ML estimates for real and hypothetical materials

Formula; Functional; Remark; Formation energy per atom (E_form) [eV per atom]
Ni₆₅Zr₂₇Si₈ amorphous alloy; ML-r2SCAN meta-GGA; a learned potential made the glass; -0.41
amorphous Ga68Ti18Ta14 oxide; ML-r2SCAN+rVV10; a learned potential made the glass; -2.43
amorphous Ga81Li19 oxide; ML-r2SCAN+rVV10; a learned potential made the glass; -2.04
a-Ge₁₅Sb₈Te₅₃Se₂₄; ML-r2SCAN+rVV10; a learned potential made the glass; -0.01
a-Ta₅₉B₄₁ (density 2.215 g/cm³); ML-r2SCAN+rVV10; a learned potential made the glass; -0.24
a-(SiO₂)₀.₈₇(P₂O₅)₀.₀₉(Al₂O₃)₀.₀₄; ML-r2SCAN+rVV10; a learned potential made the glass; -2.86
a-Ge₂₅As₁₀Te₆₅; ML-r2SCAN+rVV10; a learned potential made the glass; 0.07
Ba₆₃Si₂₈As₉ amorphous alloy; ML-r2SCAN+rVV10; a learned potential made the glass; -0.54
Fe₆₄Ta₆W₄B₂₆ amorphous alloy; ML-r2SCAN meta-GGA; a learned potential made the glass; 0.01
a-As₃₀N₁₁H₅₉ (density 2.088 g/cm³); ML-r2SCAN+rVV10; a learned potential made the glass; -0.04
a-(Ta₂O₅)₀.₅₅(La₂O₃)₀.₄₅; ML-r2SCAN+rVV10; a learned potential made the glass; -3.42
amorphous B68Mg32 oxynitride with 39% N; ML-r2SCAN+rVV10; a learned potential made the glass; -1.97
amorphous Si56Zr24Al20 oxynitride with 41% N; ML-r2SCAN+rVV10; a learned potential made the glass; -2.32
a-(In₂O₃)₀.₄₀₈(SnO₂)₀.₄₆₂(Ga₂O₃)₀.₁₃₁; ML-r2SCAN+rVV10; a learned potential made the glass; -1.81
a-Ti₀.₆₅Sc₀.₃₅O₁.₆₉₁N₀.₀₈₉; ML-r2SCAN+rVV10; a learned potential made the glass; -3.39
Hf₅₆Mo₄₄ amorphous alloy; ML-r2SCAN meta-GGA; a learned potential made the glass; 0.11
a-La₁₅Te₃₇Se₆S₄₂; ML-r2SCAN+rVV10; a learned potential made the glass; -0.48
a-(SrO)₀.₄(HfO₂)₀.₃₃(TiO₂)₀.₁₉(WO₃)₀.₀₈; ML-r2SCAN+rVV10; a learned potential made the glass; -3.39
a-(HfO₂)₀.₇₉₅(B₂O₃)₀.₁₂₇(Y₂O₃)₀.₀₇₈; ML-r2SCAN+rVV10; a learned potential made the glass; -3.55
a-Si₀.₇₄Zr₀.₂₁Zn₀.₀₅O₀.₈₉₅N₀.₇₀₃; ML-r2SCAN+rVV10; a learned potential made the glass; -2.15
amorphous Fe53P28Ti19; ML-r2SCAN meta-GGA; a learned potential made the glass; -0.39
amorphous Pb57B43 oxynitride with 45% N; ML-r2SCAN+rVV10; a learned potential made the glass; -1.38
a-PO₁.₇₂₆N₀.₅₁₆; ML-r2SCAN+rVV10; a learned potential made the glass; -1.96
amorphous As34Ge32Te23S11; ML-r2SCAN+rVV10; a learned potential made the glass; 0.04